Estimates, from a fitted model

Columns: ML-estimated fundamental band gap [eV]; ML-estimated formation enthalpy [eV/atom]; ML-estimated coefficient of thermal conductivity [W/(m K)]
Lu₂EuS₄, 1.9 -2.4 1.6
Li₅RbTe₃, 3.0 -1.2 2.0
TlAl₅Te₈, 1.8 -0.61 0.8
SrMgGe2S6, 3.0 -1.1 1.1
LiAg₃TiTe₄, 1.4 -0.48 0.76
Na₃Ga₂As₃, 1.1 -0.50 2.2
Na₁.₄Cs₀.₆GeTeO₆, 4.0 -1.8 2.3
Ga0.92Au0.08CuP2Cl4 (Ccce), 2.5 -0.8 1.3
VAg₃Se₄, 1.1 -0.34 0.75
CaTa2V2O11, 2.6 -2.9 2.7
Na2Bi4Ni4O11, 2.0 -1.3 2.3
BaHI₀.₅₈Br₀.₄₂, 4.0 -1.6 1.2
Ca₄CeV₂As₇, 0.32 -1.1 1.4
B(IO3)3, 3.9 -0.67 1.5
TlI₀.₂₅Br₀.₇₅, 2.6 -0.8 0.38
Rb₄SiTe₄, 2.3 -1.0 0.57
PrCdPS (P4/nmm, #129), 1.7 -1.4 2.2
Tl6Cu(TeS5)2, 1.2 -0.23 0.51
CuSbNO₂ (Pnma, #62), 2.4 -0.63 1.9
CaCu₂GeS₄, 2.5 -0.9 1.2
BaTi₀.₂Zr₀.₈O₃, 3.7 -3.6 3.7
Mo₀.₄W₀.₆S₂, 2.0 -0.9 79
Ba₃Co₂Cl₂O₅, 1.8 -2.3 1.6
CsPb0.61Sn0.39I3, 1.4 -1.1 0.27